# Learned estimates of DFT results

With ML-HSE06 + SOC, we obtain for the InAs0.9375Sb0.0625/Al0.3125Ga0.6875Sb heterojunction on GaSb(001) (remark: this method failed a lab check) a CBO (Al0.3125Ga0.6875Sb − InAs0.9375Sb0.0625) of 1.17 eV.
Calculations on a (015) slab of Lu3Ti (Immm) with ML-r2SCAN+D4 yield a surface energy γ of 1.31 J/m2.
Calculations on Nb3Pt(100) deposited on CdTe(111)B with ML-r2SCAN+rVV10 with HSE06 band edges (remark: this method failed a lab check) yield a Schottky barrier Φ_n of 0.42 eV.
Calculations on the (100) surface of Mg2HfTiO6 (Fm-3m) with ML-r2SCAN+rVV10 yield an ionization energy of 6.08 eV.
With ML-r²SCAN, we obtain for Mg4HgS5 (R3m) a hole effective mass of 1.23 mₑ.
Calculations on amorphous Ge20Te17Se63 with ML-r2SCAN+rVV10 (remark: a learned potential made the glass) yield an E of 14.5 GPa.
With ML-r²SCAN, we obtain for amorphous 71SnO2·22ZnO·7SiO2 (remark: a learned potential made the glass) a static relative permittivity of 13.9.
Calculations on the Al0.4375Ga0.5625As0.6875P0.3125/GaAs0.875P0.125 heterojunction on Zn0.4375Cd0.5625S(001) with ML-HSE06 + SOC (remark: this method failed a lab check) yield a VBO (Al0.4375Ga0.5625As0.6875P0.3125 − GaAs0.875P0.125) of -0.32 eV.
Calculations on an isolated Al solute atom in bcc Mo with ML-r²SCAN yield an enthalpy of solution from the pure element of -0.65 eV.
With ML-HSE, we obtain for Co(N2H5)2(TeO4)2 (P-1) an ε_∞ of 3.08.
With ML-r2SCAN+U, we obtain for Mn6Cd4H6Br5Cl9 (C2/m) a hole effective mass of 4.4 mₑ.
With ML-HSE06 + SOC, we obtain for the In0.1875Al0.8125P/In0.25Ga0.75As0.6875P0.3125 heterojunction on GaP(110) (remark: this method failed a lab check) a CBO (In0.25Ga0.75As0.6875P0.3125 − In0.1875Al0.8125P) of 0.18 eV.